# Predictions of a model fitted to DFT for known or invented materials (not first-principles results)

Nb6As2SeS6 (space group No. 63); ML-DFT-HSE06; predicted band gap 0.00 eV
SnCaSe2 (space group No. 15); ML-r2SCAN+rVV10; electron effective mass 0.262 m_e